Estimates, from a fitted model

# ML-estimated Young's modulus [GPa]; ML-estimated bulk modulus [GPa]; ML-estimated formation enthalpy [eV per atom]; ML-estimated fusion temperature [kelvin]; ML-estimated thermal conductivity [W m⁻¹ K⁻¹]
EuSn6: 53 47 -0.33 753 15